Predictions of a model fitted to DFT (not simulated directly):

At the ML-DFT (r2SCAN) level, ordered LaMg$_{0.5}$Zn$_{1.5}$Ag$_3$S$_5$ in R-3, no. 148 shows a stiffness matrix element C$_{12}$ of 53 GPa.
At the ML-DFT (r2SCAN) level, Ca1 Ge2 Ni1 Si1 in I-4m2, no. 119 shows a stiffness matrix element C$_{12}$ of 57 GPa.
At the ML-DFT (r2SCAN) level, Co3 P4 Tc1 in P6$_3$/mmc, no. 194 shows a stiffness matrix element C$_{12}$ of 140 GPa.
According to ML-r2SCAN+rVV10, B1 S3 Sb1 Se1 in P-1, no. 2 has a stiffness matrix element C$_{12}$ of 9 GPa.
At the ML-DFT (r2SCAN) level, In1 Ir1 S2 Sb1 Sc1 in P-3, no. 147 shows a stiffness matrix element C$_{12}$ of 53 GPa.
At the ML-DFT (r2SCAN) level, ordered RbHg$_{0.5}$Cd$_{0.5}$F$_3$ in Fm-3m, no. 225 shows a stiffness matrix element C$_{12}$ of 35 GPa.
According to ML-DFT (r2SCAN), As1 Ni1 Ta1 in Pnma, no. 62 has a stiffness matrix element C$_{12}$ of 169 GPa.
According to ML-DFT (r2SCAN), Ge2 Pd4 Sc1 Ti1 in P4/mmm, no. 123 has a stiffness matrix element C$_{12}$ of 105 GPa.
According to ML-DFT (r2SCAN), HfZr9Ge6As7 in P3m1 has a stiffness matrix element C$_{12}$ of 72 GPa.
According to ML-r2SCAN+rVV10, Hf1 Mn6 S18 Zr2 in C2/m, no. 12 has a stiffness matrix element C$_{12}$ of 22 GPa.
According to ML-DFT (r2SCAN), Si4 Y2 Zr3 in P2$_1$/c, no. 14 has a stiffness matrix element C$_{12}$ of 74 GPa.
At the ML-DFT (r2SCAN) level, Hf2 Pd1 Si2 in R3m, no. 160 shows a stiffness matrix element C$_{12}$ of 132 GPa.
According to ML-DFT (r2SCAN), Hf2ScSiB2 in Pm has a stiffness matrix element C$_{12}$ of 81 GPa.
At the ML-DFT (r2SCAN) level, Mg3Al6Ni2Sn3Pd2 in R3m shows a stiffness matrix element C$_{12}$ of 64 GPa.
According to ML-r2SCAN+rVV10, C$_6$H$_3$RbN$_2$O$_6$ in P-1, no. 2 has a stiffness matrix element C$_{12}$ of 13 GPa.
According to ML-DFT (r2SCAN), Al5 Ni5 Pd6 in C2/c, no. 15 has a stiffness matrix element C$_{12}$ of 149 GPa.
According to ML-DFT (r2SCAN), Ga3 Rh2 Sr2 in C2/m, no. 12 has a stiffness matrix element C$_{12}$ of 45 GPa.
At the ML-DFT (r2SCAN) level, Fe2 Ir1 Ni2 Pd3 Ru1 Ta14 in Aea2, no. 41 shows a stiffness matrix element C$_{12}$ of 158 GPa.
At the ML-DFT (r2SCAN) level, ordered Mo$_3$Ge$_{0.5}$Si$_{0.5}$ in Pm-3, no. 200 shows a stiffness matrix element C$_{12}$ of 141 GPa.
At the ML-DFT (r2SCAN) level, Zr3Al2Si3Os in P-62m shows a stiffness matrix element C$_{12}$ of 107 GPa.
At the ML-DFT (r2SCAN) level, Au1 Ba4 Sr2 in C2/m, no. 12 shows a stiffness matrix element C$_{12}$ of 6 GPa.
At the ML-DFT (r2SCAN) level, Ga1 Mo2 Ti1 in Ama2, no. 40 shows a stiffness matrix element C$_{12}$ of 130 GPa.
At the ML-DFT (r2SCAN) level, Co1 Sb3 Zr5 in P6$_3$/mcm, no. 193 shows a stiffness matrix element C$_{12}$ of 89 GPa.
According to ML-r2SCAN+rVV10, Ca2 Se3 Sr1 in P-3m1, no. 164 has a stiffness matrix element C$_{12}$ of 27 GPa.